Estimates for ideal, clean interfaces

| Crystal | Theory | Remark | Result |
|---|---|---|---|
| tetragonal Pd4S(001) on rhombohedral GeSb2Te4(0001) | ML-predicted r2SCAN+rVV10 | this method failed a lab check: work of separation | interface separation energy 1.81 J m-2 |
| Tl(0001)/OsO2(101) | ML-predicted r2SCAN+rVV10 | this method has passed no lab check, and failed one on pairs that react | work of interfacial separation per unit area 1.08 J m-2 |
| cubic ZrRu(111) on hexagonal YSi2(10-10) | ML-predicted r2SCAN+rVV10 | - | interface separation energy 4.56 J m-2 |
| hexagonal Ru7B3(11-20) on matlockite-type BaHBr(001) | ML-predicted r2SCAN+rVV10 | this method failed a lab check: work of separation | interface separation energy 0.85 J m-2 |
| tetragonal NbAs(103) on rhombohedral TlErS2(0001) | ML-predicted r2SCAN+rVV10 | this method failed a lab check: work of separation | interface separation energy 0.38 J m-2 |
| Bi(0001) on AlN(11−20) (wurtzite structure) | ML-predicted r2SCAN+rVV10 | this method failed its lab check | work of interfacial separation per unit area 0.5 J m-2 |
| cubic BaSnO3(100) on rhombohedral NaBiO3(0001) | ML-predicted r2SCAN+rVV10 | - | interface separation energy 0.73 J m-2 |
| hexagonal NbAu2(10-10) on cubic Mg2Ge(110) | ML-predicted r2SCAN+rVV10 | this method failed a lab check: work of separation | interface separation energy 2.8 J m-2 |
| rhombohedral Ba2NF(01-12) on orthorhombic Ba2ZnBi2(110) | ML-predicted r2SCAN+rVV10 | - | interface separation energy 0.68 J m-2 |
| tetragonal YB4(100) on tetragonal ThOTe(001) | ML-predicted r2SCAN+rVV10 | this method failed a lab check: work of separation | interface separation energy 0.78 J m-2 |
| cubic Cs2SnCl6(111) on tetragonal KrF2(101) | ML-predicted r2SCAN+rVV10 | - | interface separation energy 0.15 J m-2 |
| cubic CsPbF3(100) on orthorhombic FeSe2(001) | ML-predicted r2SCAN+rVV10 | - | interface separation energy 0.4 J m-2 |
| cubic RuAl(110) on cubic NbO(100) | ML-predicted r2SCAN+rVV10 | - | interface separation energy 4.52 J m-2 |
| P63/mmc Pr(0001) on P63/mcm Hf5Ge3(10-11) | ML-predicted r2SCAN+rVV10 | - | interface separation energy 2.55 J m-2 |
| cubic CeO2(110) on tetragonal Ba2ZrO4(001) | ML-predicted r2SCAN+rVV10 | - | interface separation energy 0.86 J m-2 |
| cubic Co2MnSi(111) on orthorhombic Pt3Ge2(100) | ML-predicted r2SCAN+rVV10 | - | interface separation energy 3.97 J m-2 |
| Fm-3m HoTe(100) on Pmmn TaNi3(010) | ML-predicted r2SCAN+rVV10 | - | interface separation energy 2.97 J m-2 |
| Pm-3m ZrIr3(100) on I4/mmm KrF2(101) | ML-predicted r2SCAN+rVV10 | this method failed a lab check: work of separation | interface separation energy 4.74 J m-2 |
| cubic NiAl(110) on monoclinic HfS3(001) | ML-predicted r2SCAN+rVV10 | this method failed a lab check: work of separation | interface separation energy 0.84 J m-2 |
| α-Co2Si(101) on B32 LiGa(111) | ML-predicted r2SCAN+rVV10 | - | interface separation energy 2.43 J m-2 |
| hexagonal Zr(10-10) on TiSi2(001) (Fddd) | ML-predicted r2SCAN+rVV10 | - | interface separation energy 3.77 J m-2 |
| Pnma IrSi(010) on P-62m SrAs(10-10) | ML-predicted r2SCAN+rVV10 | this method failed a lab check: work of separation | interface separation energy 2.03 J m-2 |
| hexagonal TaSi2(0001) on rhombohedral LiPb(10-11) | ML-predicted r2SCAN+rVV10 | - | interface separation energy 1.74 J m-2 |
| P-3m1 Ti2O(0001) on R-3c CaCO3(10-11) | ML-predicted r2SCAN+rVV10 | this method failed a lab check: work of separation | interface separation energy 1.1 J m-2 |